# ML estimates for possibly hypothetical materials

Calculations on hexagonal KBaCe₂(CO₃)₄F (space group P6₃/mmc) with ML-r2SCAN+U and HSE06 yield a static permittivity of 11.7.
With ML-r2SCAN, we obtain for orthorhombic La₂SmTaO₇ (space group Imma) a static permittivity of 34.6.
Calculations on tetragonal FrLiZnSe₂ (space group I-4m2) with ML-r2SCAN and r2SCAN+rVV10 yield a static permittivity of 9.1.
With ML-r2SCAN, we obtain for AuPN2 (space group Fdd2) a static permittivity of 9.1.
With ML-r2SCAN+U and HSE06, we obtain for orthorhombic Sr(VO)₂(PO₄)₂ (space group Fdd2) a static permittivity of 10.6.
Calculations on cubic La₂Ir₂O₇ (space group Fd-3m) with ML-PBEsol yield a static permittivity of 22.1.
With ML-r2SCAN and r2SCAN+rVV10, we obtain for tetragonal AsI₇ (space group P-42₁m) a static permittivity of 12.2.
Calculations on YMo2N5 (space group C2) with ML-r2SCAN yield a static permittivity of 23.8.
Calculations on tetragonal Ca₅(PO₄)₃F (space group P4/m) with ML-r2SCAN yield a static permittivity of 11.1.
Calculations on CaIn2TiO6 (space group R3) with ML-r2SCAN yield a static permittivity of 17.5.
Calculations on Y2GeSe4 (space group Fd-3m) with ML-r2SCAN and r2SCAN+rVV10 yield a static permittivity of 19.9.
With ML-r2SCAN+rVV10 and PBEsol, we obtain for rhombohedral TlGdSe₂ (space group R-3m) a static permittivity of 22.2.
With ML-r2SCANh, we obtain for tetragonal Cd₂ZnSiS₄ (space group I-42m) a static permittivity of 9.6.
Calculations on orthorhombic K₂AgI₃ (space group Pnma) with ML-r2SCAN and r2SCAN+rVV10 yield a static permittivity of 6.11.
Calculations on Li2CoF5 (space group C2/c) with ML-r2SCAN+U and HSE06 yield a static permittivity of 7.9.
With ML-r2SCAN, we obtain for monoclinic Li₂C₆H₂O₄·2H₂O (space group C2/m) a static permittivity of 5.55.
With ML-r2SCAN, we obtain for orthorhombic Pb₂OClF (space group Cmme) a static permittivity of 24.2.
With ML-r2SCAN+U and HSE06, we obtain for orthorhombic La₂CoSbO₇ (space group Imma) a static permittivity of 21.1.
Calculations on RaLa2InGaO7 (space group P3) with ML-r2SCAN yield a static permittivity of 25.7.
With ML-r2SCAN, we obtain for monoclinic Ca₆PN₂I₃ (space group C2/m) a static permittivity of 13.0.
With ML-r2SCAN, we obtain for rhombohedral KZn(BH₄)₃ (space group R3) a static permittivity of 4.82.
With ML-r2SCANh, we obtain for monoclinic AgMgAlTe₃ (space group Cc) a static permittivity of 8.5.
With ML-r2SCAN, we obtain for triclinic ScAg₂PdBr₂F₅ (space group P-1) a static permittivity of 9.1.
With ML-r2SCANh, we obtain for triclinic K₂NbO₂(AsO₄) (space group P1) a static permittivity of 9.7.